O(i) in copper pyroarsenate (P21/c, No. 14) (optimal growth conditions for forming the defect) was studied in ML-r2SCAN with HSE06 band edges (remark: further charges may be stable), where its formation energy in the 0 charge state with the Fermi level at the valence band maximum equals 2.46 eV.
A substitutional Er impurity at the O site in disilicon dinitride oxide (Cmc21, orthorhombic) (optimal growth conditions for forming the defect) was studied in ML-r2SCAN with HSE06 band edges (remark: further charges may be stable), where its formation energy in the 0 charge state with the Fermi level at the valence band maximum equals 5.98 eV.
Within ML-r2SCAN with HSE06 band edges, F(O) in CrGa2O6 (P42/mnm, No. 136) (optimal growth conditions for forming the defect) (remark: further charges may be stable) is found to have a formation energy in the 0 charge state with the Fermi level at the valence band maximum of 0.22 eV.
Sn(As) in Sr3Si2As4 (C2/c, No. 15) (optimal growth conditions for forming the defect) was studied in ML-r2SCAN+rVV10 with HSE06 band edges (remark: further charges may be stable), where its formation energy in the 0 charge state with the Fermi level at the valence band maximum equals 1.36 eV.
Li on Zn's site in CdZnTe2 (P3m1) (in the growth that favours it most) was studied in ML-r2SCAN+rVV10 with HSE06 band edges (remark: further charges may be stable), where its formation energy in the 0 charge state with the Fermi level at the valence band maximum equals 0.65 eV.
Pd(Ge) in germanium disulfide (P42/nmc, No. 137) (optimal growth conditions for forming the defect) was studied in ML-r2SCAN+rVV10 with HSE06 band edges (remark: further charges may be stable), where its formation energy in the 0 charge state with the Fermi level at the valence band maximum equals 1.85 eV.
Within ML-r2SCAN with HSE06 band edges, Ba(La) in Ba2LaAg5O6 (C2/m, No. 12) (optimal growth conditions for forming the defect) (remark: further charges may be stable) is found to have a formation energy in the 0 charge state with the Fermi level at the valence band maximum of 1.09 eV.
P(Ba) in Ba4P3 (Pbam, No. 55) (optimal growth conditions for forming the defect) was studied in ML-r2SCAN+rVV10 with HSE06 band edges (remark: further charges may be stable), where its formation energy in the 0 charge state with the Fermi level at the valence band maximum equals 2.17 eV.
Interstitial Cu in In2(CN2)3 (Im-3) (in the growth that favours it most) was studied in ML-r2SCAN with HSE06 band edges (remark: further charges may be stable), where its formation energy in the 0 charge state with the Fermi level at the valence band maximum equals 2.58 eV.
Fe(Cd) in Hg2CdZnS4 (I-42m, No. 121) (optimal growth conditions for forming the defect) was studied in ML-r2SCAN with HSE06 band edges (remark: further charges may be stable), where its formation energy in the 0 charge state with the Fermi level at the valence band maximum equals 0.27 eV.
Within ML-r2SCAN with HSE06 band edges, P(S) in silver thiogallate (I-42d, No. 122) (optimal growth conditions for forming the defect) (remark: further charges may be stable) is found to have a formation energy in the 0 charge state with the Fermi level at the valence band maximum of 1.01 eV.
Within ML-r2SCAN+rVV10 with HSE06 band edges, Rh(Se) in SnSeS (P3m1, No. 156) (optimal growth conditions for forming the defect) (remark: further charges may be stable) is found to have a formation energy in the 0 charge state with the Fermi level at the valence band maximum of 1.83 eV.
Cu(Li) in lithium oxide (Fm-3m, No. 225) (optimal growth conditions for forming the defect) was studied in ML-r2SCAN with HSE06 band edges (remark: further charges may be stable), where its formation energy in the 0 charge state with the Fermi level at the valence band maximum equals 1.18 eV.
Within ML-r2SCAN with HSE06 band edges, As on Ge's site in SrGeAs2 (I-42d) (in the growth that favours it most) (remark: further charges may be stable) is found to have a formation energy in the 0 charge state with the Fermi level at the valence band maximum of 0.93 eV.
Within ML-r2SCAN+rVV10 with HSE06 band edges, Re on Mo's site in MoSeS (P-6m2) (in the growth that favours it most) (remark: further charges may be stable) is found to have a formation energy in the 0 charge state with the Fermi level at the valence band maximum of 0.72 eV.
Within ML-r2SCAN+rVV10 with HSE06 band edges, Ga(Zn) in CuZn2AlTe4 (I-42m, No. 121) (optimal growth conditions for forming the defect) (remark: further charges may be stable) is found to have a formation energy in the 0 charge state with the Fermi level at the valence band maximum of 1.32 eV.
V(V) in RbCu2VS4 (Ama2, No. 40) (optimal growth conditions for forming the defect) was studied in ML-r2SCAN+rVV10 with HSE06 band edges (remark: further charges may be stable), where its formation energy in the 0 charge state with the Fermi level at the valence band maximum equals 1.34 eV.
Within ML-r2SCAN with HSE06 band edges, N(P) in BaCaCdP2 (Cmc21, No. 36) (optimal growth conditions for forming the defect) (remark: further charges may be stable) is found to have a formation energy in the 0 charge state with the Fermi level at the valence band maximum of 1.78 eV.
Within ML-r2SCAN with HSE06 band edges, F(O) in Ge3PtS4O16 (Pnma, No. 62) (optimal growth conditions for forming the defect) (remark: further charges may be stable) is found to have a formation energy in the 0 charge state with the Fermi level at the valence band maximum of 1.38 eV.
Within ML-r2SCAN with HSE06 band edges, Se(S) in Sc2SeS2 (Immm, No. 71) (optimal growth conditions for forming the defect) (remark: further charges may be stable) is found to have a formation energy in the 0 charge state with the Fermi level at the valence band maximum of 0.07 eV.
Within ML-r2SCAN with HSE06 band edges, C(P) in zinc tetraphosphide (P41212, No. 92) (optimal growth conditions for forming the defect) (remark: further charges may be stable) is found to have a formation energy in the 0 charge state with the Fermi level at the valence band maximum of 2.32 eV.
Cr(Hf) in HfTi3O8 (P-1, No. 2) (optimal growth conditions for forming the defect) was studied in ML-r2SCAN with HSE06 band edges (remark: further charges may be stable), where its formation energy in the 0 charge state with the Fermi level at the valence band maximum equals 1.17 eV.
Within ML-r2SCAN with HSE06 band edges, La(Ba) in β-barium orthotitanate (optimal growth conditions for forming the defect) (remark: further charges may be stable) is found to have a formation energy in the 0 charge state with the Fermi level at the valence band maximum of 0.64 eV.
H(i) in barium carbonate (Pnma, No. 62) (optimal growth conditions for forming the defect) was studied in ML-r2SCAN with HSE06 band edges (remark: further charges may be stable), where its formation energy in the 0 charge state with the Fermi level at the valence band maximum equals 2.71 eV.
Within ML-r2SCAN with HSE06 band edges, Co(Al) in aluminium sulfide (Pbcn, No. 60) (optimal growth conditions for forming the defect) (remark: further charges may be stable) is found to have a formation energy in the 0 charge state with the Fermi level at the valence band maximum of 0.88 eV.
Zr(Pr) in praseodymium oxybromide (P4/nmm, No. 129) (optimal growth conditions for forming the defect) was studied in ML-r2SCAN+rVV10 with HSE06 band edges (remark: further charges may be stable), where its formation energy in the 0 charge state with the Fermi level at the valence band maximum equals 1.03 eV.
F(O) in zinc metastannate (R-3, No. 148) (optimal growth conditions for forming the defect) was studied in ML-r2SCAN with HSE06 band edges (remark: further charges may be stable), where its formation energy in the 0 charge state with the Fermi level at the valence band maximum equals 0.62 eV.
As(Ge) in Be2GeSiP4 (I-4, No. 82) (optimal growth conditions for forming the defect) was studied in ML-r2SCAN with HSE06 band edges (remark: further charges may be stable), where its formation energy in the 0 charge state with the Fermi level at the valence band maximum equals 1.39 eV.
O(As) in cadmium diarsenide (I4122, No. 98) (optimal growth conditions for forming the defect) was studied in ML-r2SCAN+rVV10 with HSE06 band edges (remark: further charges may be stable), where its formation energy in the 0 charge state with the Fermi level at the valence band maximum equals 2.02 eV.
Bi(S) in AgSnBiS (R3m, No. 160) (optimal growth conditions for forming the defect) was studied in ML-r2SCAN with HSE06 band edges (remark: further charges may be stable), where its formation energy in the 0 charge state with the Fermi level at the valence band maximum equals 0.99 eV.
Mn(Zn) in CdZn3Se4 (P-4m2, No. 115) (optimal growth conditions for forming the defect) was studied in ML-r2SCAN+rVV10 with HSE06 band edges (remark: further charges may be stable), where its formation energy in the 0 charge state with the Fermi level at the valence band maximum equals -0.07 eV.
Within ML-r2SCAN with HSE06 band edges, V(Mg) in BaMgSi (Pnma, No. 62) (optimal growth conditions for forming the defect) (remark: further charges may be stable) is found to have a formation energy in the 0 charge state with the Fermi level at the valence band maximum of 1.38 eV.